Neural-network predictions for real and hypothetical materials (not calculations).

According to ML-r²SCAN, CaMnP2S8 (P-3) has a hole mass of 1.11 m_e.

According to ML-r²SCAN+rVV10, NaAlSiS4 (I-4) has a hole mass of 2.80 m_e.

According to ML-r²SCAN, CaBePF (P4/nmm) has a hole mass of 0.57 m_e.

At the ML-r²SCAN+rVV10 level, C10H10CuN4O6 (C2) shows a hole mass of 19.9 m_e.

At the ML-r²SCAN level, BiPO4 (I4_1/amd) shows a hole mass of 1.23 m_e.

According to ML-r²SCAN, averaged at 300 K, over all directions, LiZnBO3 (Cc) has a mean hole mass of 3.3 mₑ.

At the ML-r²SCAN+rVV10 level, Cs2Rb6SnHgCl12 (R3m) shows a hole mass of 11.2 m_e.

At the ML-r²SCAN+rVV10 level, Ta3TeBr4Cl3 (P3m1) shows a hole mass of 9.3 m_e.

According to ML-r²SCAN+rVV10, KMnO4 (P21/c) has a hole mass of 9.9 m_e.

At the ML-r²SCAN+U level, Ca14Fe8Si2Bi7O48 (C2/m) shows a hole mass of 1.84 m_e.

At the ML-r²SCAN+rVV10 level, Al2Te2S (I4_1md) shows a hole mass of 0.97 m_e.

According to ML-r²SCAN+rVV10, Ga8H24MnN2Se10Cd4 (I-4) has a hole mass of 5.2 m_e.